Machine-learning estimates, not calculations

| Crystal | Symmetry | Case | Functional | Migration barrier [eV] |
|---|---|---|---|---|
| zircon-type ZrSiO4 | - | vacancy-mediated arsenic diffusion on the oxygen sublattice, singly positive | estimated DFT (r2SCAN) | 2.94 |
| zinc-blende ZnS | - | vacancy-mediated tin diffusion on the zinc sublattice, net charge 0 | ML-estimated DFT (r2SCAN) | 1.64 |
| rock-salt MgO | - | sodium hopping between interstitial positions, singly positive | ML-estimated DFT (r2SCAN) | 1.29 |
| wurtzite GaN | - | ruthenium hopping between interstitial positions, net charge +4 | surrogate DFT (r2SCAN) | 2.14 |
| BAs | F-43m | vanadium migration by the interstitial mechanism, zinc-blende, charge +2 | estimated DFT (r2SCAN) | 2.81 |
| zinc-blende GaAs | - | beryllium hopping between interstitial positions, net charge 0 | ML-predicted DFT (r2SCAN) | 0.84 |
| 3C-SiC | - | vacancy-mediated iron diffusion on the silicon sublattice, net charge 0 | ML-DFT (r2SCAN) | 5.08 |
| ZnO | P63mc | Ni migration by the interstitial mechanism, wurtzite, charge 0 | ML-predicted hybrid DFT (HSE06) | 0.71 |
| zinc-blende ZnSe | - | germanium hopping between interstitial positions, doubly positive | ML-DFT (r2SCAN) | 0.81 |
| θ-Al2O3 | - | rhenium hopping between interstitial positions, doubly positive | ML-DFT (r2SCAN) | 1.18 |
| bulk 2H-WSe2 | - | tellurium hopping between interstitial positions, doubly positive | estimated DFT (r2SCAN) | 1.36 |
| HfO2 | P21/c | Br migration by the interstitial mechanism, monoclinic, charge +3 | ML-DFT (r2SCAN) | 2.27 |
| rhombohedral YOF | - | vacancy-mediated arsenic diffusion on the yttrium sublattice, singly negative | ML-estimated DFT (r2SCAN) | 3.23 |
| diamond-cubic C | - | chromium hopping between interstitial positions, net charge 0 | estimated DFT (r2SCAN) | 2.65 |
| tetragonal ZrO2 | - | tungsten hopping between interstitial positions, doubly positive | estimated hybrid DFT (HSE06) | 2.24 |
| TiC | Fm-3m | Ge migration by the vacancy mechanism, rock-salt, on C's site, paired with a vacancy of C | ML-estimated DFT (r2SCAN) | 4.46 |
| rutile GeO2 | - | vanadium hopping between interstitial positions, singly positive | ML-predicted DFT (r2SCAN) | 0.95 |
| zinc-blende InP | - | vacancy-mediated carbon diffusion on the phosphorus sublattice, doubly positive | ML-hybrid DFT (HSE06) | 2.26 |
| bixbyite Sc2O3 | - | boron hopping between interstitial positions, singly negative | estimated DFT (r2SCAN) | 2.09 |
| TiO2 | P42/mnm | Fe migration by the vacancy mechanism, rutile, on Ti's site, paired with a vacancy of Ti, charge 0 | ML-hybrid DFT (HSE06) | 1.86 |
| In2O3 | Ia-3 | Sr migration by the interstitial mechanism, bixbyite, charge +2 | estimated DFT (r2SCAN) | 1.79 |
| fluorite-type NiSi2 | - | vacancy-mediated tin diffusion on the nickel sublattice | ML-DFT (r2SCAN) | 3.54 |
| BeO | P63mc | S migration by the vacancy mechanism, wurtzite, on O's site, paired with a vacancy of O, charge 0 | ML-predicted DFT (r2SCAN) | 5 |
| α-quartz SiO2 | - | fluorine hopping between interstitial positions, singly positive | ML-predicted DFT (r2SCAN) | 1.08 |
| diamond-cubic Si | - | titanium hopping between interstitial positions, doubly positive | surrogate DFT (r2SCAN) | 1.48 |
| YF3 | Pnma | Ga migration by the interstitial mechanism, orthorhombic, charge +1 | surrogate DFT (r2SCAN) | 0.88 |
| rhombohedral LaAlO3 | - | nitrogen hopping between interstitial positions, singly negative | estimated DFT (r2SCAN) | 1.36 |
| bulk 2H-WS2 | - | rhenium hopping between interstitial positions, triply positive | surrogate DFT (r2SCAN) | 1.47 |
| zinc-blende CdTe | - | antimony hopping between interstitial positions, net charge +5 | ML-predicted hybrid DFT (HSE06) | 1.61 |
| zircon-type HfSiO4 | - | rhenium hopping between interstitial positions, singly positive | ML-hybrid DFT (HSE06) | 1.54 |
| Ni | Fm-3m | Se migration by the vacancy mechanism, fcc, on Ni's site, paired with a vacancy of Ni | surrogate DFT (r2SCAN) | 1.24 |
| garnet Y3Al5O12 | - | carbon hopping between interstitial positions, net charge +4 | ML-predicted hybrid DFT (HSE06) | 1.6 |